Ti4MnGaAl2 (P4/mmm)
functional: ML-r2SCAN meta-GGA
shear modulus: 57 GPa

orthorhombic F34Mn21O14Pd3 (Pnnm, no. 58)
functional: ML-r²SCAN+U
effective mass of electrons: 5 m_e

BaZn2(AsO4)2 (P21/c), interstitial H, in the growth that favours it most
functional: ML-r²SCAN with HSE06 band edges
remark: further charges may be stable
defect formation energy E^f for a mid-gap Fermi level: 0.4 eV

Pd5TlP (P4/mmm)
functional: ML-PBEsol + SOC
room-temperature resistivity: 15 μΩ cm

ZnSnRhF6 (P-31c)
functional: ML-r²SCAN+U
shear modulus: 21 GPa

tetragonal AlGaLi2S4 (I-4, no. 82)
functional: ML-r2SCAN meta-GGA
effective mass of electrons: 0.6 m_e

cubic KO3Pu (Pm-3m, no. 221), K_Pu–Pu_K double antisite, charge: 0
functional: ML-r²SCAN+U
formation energy of a pair of neighbouring anti-site defects: 4.2 eV

Hf(BH4)4 (P21)
functional: ML-r²SCAN+rVV10
hole effective mass: 2.7 m_e

V2AlC/O-terminated diamond(111) contact
functional: ML-r²SCAN with HSE06 band edges
remark: this method failed a lab check
n-type Schottky barrier: 3.5 eV

HfGa3/diamond(110) contact
functional: ML-r²SCAN with HSE06 band edges
remark: this method failed a lab check
n-type Schottky barrier: 4.3 eV

takedaite (tricalcium diborate), boron-site beryllium (Be_B)
functional: ML-r²SCAN with HSE06 band edges
remark: further charges may be stable
E(−/0) - E_VBM: 1.5 eV

amorphous Ti0.6Sr0.4O1.6 on SiGe
functional: ML-r²SCAN with hybrid band edges
remark: a learned potential made the glass; this method failed a lab check
electron tunneling barrier: 1.4 eV

monoclinic Ga5O15SbSi3 (P2_1/m, no. 11), carriers: both
functional: ML-HSE06 with spin-orbit coupling where it matters, over all directions
effective mass of electrons: 0.7 m_e

SrTi0.25Sn0.75O3/Bi0.5Y0.5ScO3 heterostructure, strained to SrTiO3 (001)
functional: an ML model of a dielectric-dependent hybrid + SOC
remark: this method failed a lab check
valence-band edge of SrSn0.75Ti0.25O3 above that of Y0.5Bi0.5ScO3: -1.5 eV

bromine in nickel at 650 K
functional: ML-r2SCAN meta-GGA
grain-boundary segregation free energy ΔG_seg: -1.3 eV

In0.75Al0.25P0.5Sb0.5/In0.625Al0.375As0.4375Sb0.5625 heterostructure, strained to InAs (001)
functional: ML-HSE06 + SOC
remark: this method failed a lab check
valence-band edge of In0.75Al0.25P0.5Sb0.5 above that of In0.625Al0.375As0.4375Sb0.5625: -0.2 eV